Task: estimate the ML-r2SCAN+U result for nickel gallate (NiGa2O4) in Cm, #8 (at 300 K).
Answer: isotopically pure lattice thermal conductivity 20 W/m-K